Estimated by a model fitted to DFT

## P63/mmc Tm(0001) on P212121 BaGeO3(001)
ML-r²SCAN+rVV10 results
remark: this method failed a lab check: work of separation
work of separation: 1.5 J/m²

## Fm-3m HfC(100) on Pnma Ni2Si(100)
ML-r²SCAN+rVV10 results
work of separation: 3.5 J/m²

## film of Os(0001) [P6_3/mmc] on Nb5N6(0001) [P6_3/mcm]
ML-r²SCAN+rVV10 results
work of separation: 2.7 J/m²

## film of MoP(10-10) [P-6m2] on TiW(111) [Fd-3m] [bcc (111)]
ML-r²SCAN+rVV10 results
work of separation: 4.2 J/m²